These calculated values have been blurred a little, so none is exact.

What does approximate PBE0 give for the (-1/-2) level relative to the valence band maximum of the complex formed by an aluminum atom occupying a silicon lattice site and an aluminum atom occupying a silicon lattice site (Al<sub>Si</sub>–Al<sub>Si</sub>) in alpha-quartz silicon dioxide? 4.0 eV.
For the complex formed by a carbon atom occupying a nitrogen lattice site and a tin atom occupying a gallium lattice site (C<sub>N</sub>–Sn<sub>Ga</sub>) in wurtzite gallium(III) nitride, the binding energy E<sub>b</sub> (energy cost of separating the pair) for neutral pair from neutral constituents expected from approximate hybrid DFT (HSE06) is 3.29 eV.
Applied to substitutional Si on the Al or Ga site at the Al<sub>0.25</sub>Ga<sub>0.75</sub>N/GaN(0001) heterointerface (2.85×10¹⁴ cm⁻²), approximate DFT (r2SCAN) gives the dopant energy on the Al sublattice deep inside Al<sub>0.25</sub>Ga<sub>0.75</sub>N, relative to the primary interface site as -0.01 eV.
The table lists the approximate DFT (r2SCAN) max. E<sub>TS</sub> over solute jumps for diffusion of the C<sub>O</sub>-Va<sub>O</sub> complex in zircon-type hafnium orthosilicate (charge state -2) (remark: At the highest saddle the closed shell isn't the lowest electronic state) as about 3.8 eV.
The short answer is that the approximate DFT (r2SCAN) energy of segregation from the silicon interior to the interface for Al in place of Si at the interface of GaP on Si(001) (0.84×10¹⁴ per cm²) is about -1.0 eV.
Checked the approximate hybrid DFT (HSE06) binding energy E<sub>b</sub> (energy cost of separating the pair) for neutral pair from neutral constituents for the complex formed by a magnesium atom occupying a hafnium lattice site and a tantalum atom occupying a hafnium lattice site (Mg<sub>Hf</sub>–Ta<sub>Hf</sub>) in ordered Hf<sub>0.5</sub>Zr<sub>0.5</sub>O<sub>2</sub> (Pc, chemically ordered alloy) (remark: the host may rearrange around Mg_Hf(0)) and got 4.20 eV.
For a system consisting of diffusion of interstitial lithium in rock-salt magnesia (charge state +1), the approximate hybrid DFT (HSE06) 3D migration barrier is about 0.9 eV.
According to approximate hybrid DFT (HSE06), the 3D migration barrier for diffusion of interstitial platinum in fluorite-type calcium fluoride (charge state 0) equals about 0.7 eV.
The approximate hybrid DFT (HSE06) value of the binding energy E<sub>b</sub> (energy cost of separating the pair) for (C<sub>S</sub>-Va<sub>W</sub>)′ formed from C<sub>S</sub><sup>×</sup> + Va<sub>W</sub>′ for the complex formed by a carbon atom occupying a sulfur lattice site and a vacant tungsten site (C<sub>S</sub>–Va<sub>W</sub>) in tungstenite (tungsten disulphide) (P6<sub>3</sub>/mmc) is about 1.4 eV.
For reference, the approximate hybrid DFT (HSE06) (0/-1) level relative to the valence band maximum for the complex formed by a magnesium atom occupying a silicon lattice site and a fluorine interstitial (Mg<sub>Si</sub>–F<sub>i</sub>) in 4H-silicon carbide is about 1.6 eV.
In approximate hybrid DFT (HSE06), the metastable (-1/-2) level's depth below the conduction band minimum associated with a carbon atom occupying a lanthanum lattice site (C<sub>La</sub>) in hexagonal lanthana (remark: C_La can rearrange into a lower defect) is 0.98 eV.
For the relative energy of the most stable configuration found at 5.68 Å separation (q = +1, closest pair set to zero) for C on Ge's site next to P on Ge's site in diamond-cubic Ge (Fd-3m), the approximate DFT (r2SCAN) value is -0.58 eV.
For rhombohedral Ga<sub>2</sub>O<sub>3</sub>(01-12) grown on InGaN<sub>2</sub>(010) [wurtzite (10-10)], we find the approximate r²SCAN+rVV10 with HSE06 band edges VBO (Ga<sub>2</sub>O<sub>3</sub> relative to InGaN<sub>2</sub>) to be -2.33 eV.
